Surrogate-model predictions for possibly hypothetical materials (not first-principles results).

With ML-DD-RSH-CAM, we obtain for the Mo_Dy defect in Dy2O3 in P-3m1 (remark: further charges may be stable; 4f levels left out) an acceptor ionization energy (0/−) of 5.46 eV. Calculations on the As_i defect in Mg3As2 in Ia-3 with ML-HSE (remark: further charges may be stable) yield an acceptor ionization energy (0/−) of 1.27 eV. Calculations on the In_As defect in Ga4As3P in P-43m with ML-r2SCAN with HSE06 band edges (remark: further charges may be stable) yield an acceptor ionization energy (0/−) of 0.59 eV. With ML-HSE, we obtain for the Ni_In defect in Ni6In2O9 in R-3 (remark: further charges may be stable) an acceptor ionization energy (0/−) of 0.97 eV. With ML-DD-RSH-CAM, we obtain for the V_Fr defect in Ba4FrAuSe6 in Cmcm (remark: further charges may be stable) an acceptor ionization energy (0/−) of 0.54 eV. Calculations on the Al_Sn defect in S2Sn in Pnma with ML-HSE (remark: further charges may be stable) yield an acceptor ionization energy (0/−) of 0.59 eV. Calculations on the v_O defect in Tm12V2W2O29 in F-43m with ML-DD-RSH-CAM (remark: further charges may be stable; 4f levels left out) yield an acceptor ionization energy (0/−) of 4.62 eV. With ML-r2SCAN with HSE06 band edges, we obtain for the Be_B defect in AgBO2 in Cc (remark: further charges may be stable) an acceptor ionization energy (0/−) of 0.73 eV. With ML-DD-RSH-CAM, we obtain for N on O's site in YPO4 in I41/amd (remark: further charges may be stable) an acceptor ionization energy (0/−) of 4.40 eV. Calculations on the Br_Se defect in Ba3Hf2Se7 in I4/mmm with ML-HSE (remark: further charges may be stable) yield an acceptor ionization energy (0/−) of 1.70 eV. Calculations on Nb on Zr's site in ZrO2 in Pnma with ML-r2SCAN with HSE06 band edges (remark: further charges may be stable) yield an acceptor ionization energy (0/−) of 4.31 eV. Calculations on the Nb_Hf defect in SrHfO3 in Pnma with ML-r2SCAN with HSE06 band edges (remark: further charges may be stable) yield an acceptor ionization energy (0/−) of 4.74 eV. Calculations on the Se_Br defect in CsNb4Br11 in Pmma with ML-r2SCAN+rVV10 with HSE06 band edges (remark: further charges may be stable) yield an acceptor ionization energy (0/−) of 0.88 eV. With ML-DD-RSH-CAM, we obtain for the V_As defect in GaAlAs2 in P-4m2 (remark: further charges may be stable) an acceptor ionization energy (0/−) of 1.30 eV. Calculations on Hf on Ga's site in GaN in P63mc with ML-r²SCAN (remark: further charges may be stable) yield an acceptor ionization energy (0/−) of 3.57 eV. Calculations on the V_O defect in beta-ZnC2O4 with ML-DD-RSH-CAM (remark: further charges may be stable) yield an acceptor ionization energy (0/−) of 5.99 eV. With ML-HSE, we obtain for the V_Mg defect in Mg2Al2Se3Te in C2 (remark: further charges may be stable) an acceptor ionization energy (0/−) of 0.94 eV. With ML-r2SCAN+rVV10 with HSE06 band edges, we obtain for the V_Se defect in BaSc2Hf4Se12 in P-31m (remark: further charges may be stable) an acceptor ionization energy (0/−) of 1.87 eV. Calculations on Mg on Ga's site in CdGa2SeS3 in P1 with ML-r2SCAN with HSE06 band edges (remark: further charges may be stable) yield an acceptor ionization energy (0/−) of 0.59 eV. With ML-r2SCAN with HSE06 band edges, we obtain for the Nb_W defect in CuInW2O8 in C2/c (remark: further charges may be stable) an acceptor ionization energy (0/−) of 0.28 eV. Calculations on O on Cl's site in PrOCl in P4/nmm with ML-HSE (remark: further charges may be stable; 4f levels left out) yield an acceptor ionization energy (0/−) of 2.38 eV. With ML-DD-RSH-CAM, we obtain for the N_S defect in TiS3 in P2_1/m (remark: further charges may be stable) an acceptor ionization energy (0/−) of 0.59 eV. Calculations on the C_N defect in Li8N2Te in I4_1md with ML-HSE (remark: further charges may be stable) yield an acceptor ionization energy (0/−) of 1.91 eV. With ML-r2SCAN with HSE06 band edges, we obtain for the N_O defect in SrY2O4 in Fd-3m (remark: further charges may be stable) an acceptor ionization energy (0/−) of 2.32 eV. Calculations on Co on Zr's site in Zr3Sn2Se8 in C2/m with ML-r2SCAN+rVV10 with HSE06 band edges (remark: further charges may be stable) yield an acceptor ionization energy (0/−) of 0.04 eV. Calculations on the Ni_Na defect in Na2Zr2SiO7 in Pnma with ML-PBE0 (remark: further charges may be stable) yield an acceptor ionization energy (0/−) of 5.80 eV. Calculations on the Cr_Ga defect in GaPO4 in P3_121 with ML-HSE (remark: further charges may be stable) yield an acceptor ionization energy (0/−) of 5.15 eV. Calculations on the V_As defect in ZnSnAs2 in I-42d with ML-DD-RSH-CAM (remark: further charges may be stable) yield an acceptor ionization energy (0/−) of 0.59 eV. With ML-DD-RSH-CAM, we obtain for the Zn_Li defect in LiZn4P3 in R-3m (remark: further charges may be stable) an acceptor ionization energy (0/−) of 1.10 eV. With ML-DD-RSH-CAM, we obtain for the Na_Ca defect in CaO in P31m (remark: further charges may be stable) an acceptor ionization energy (0/−) of 2.02 eV. With ML-DD-RSH-CAM, we obtain for the N_Ge defect in GeSe2 in Fdd2 (remark: further charges may be stable) an acceptor ionization energy (0/−) of 1.64 eV.